Surrogate-model predictions

ML-estimated r2SCAN+rVV10 predicts that tetragonal Y2Ge2O7 (001)/cubic NaBr (100) has a work of separation of 0.5 J/m².
ML-estimated r2SCAN+rVV10 gives P-6m2 ZrTe(11-20) on R-3m PdCoO2(0001) a work of separation of 3.75 J/m².